# Neural-network predictions

Task: estimate the ML-r2SCAN with HSE06 band edges result for Li on Mg's site in Mg6Se5S [C2/m] (in the growth that favours it most) (remark: further charges may be stable).
Answer: formation energy with Fermi level in mid gap -0.33 eV

Q: What does ML-r2SCAN with HSE06 band edges give for the point defect V_Si in Rb2ZrSi3O9 [P63/m, no. 176] (growth conditions most conducive to defect formation) (remark: further charges may be stable)?
A: The formation energy with Fermi level in mid gap is 4.99 eV.

Task: estimate the ML-r2SCAN+rVV10 with HSE06 band edges result for Sr vacancy in Sr4SbPO [I4mm] (in the growth that favours it most) (remark: further charges may be stable).
Answer: formation energy with Fermi level in mid gap 1.04 eV

Task: estimate the ML-r2SCAN with HSE06 band edges result for U on Mg's site in Cu2MgSiSe2S2 [Fmm2] (in the growth that favours it most) (remark: further charges may be stable).
Answer: formation energy with Fermi level in mid gap 1.59 eV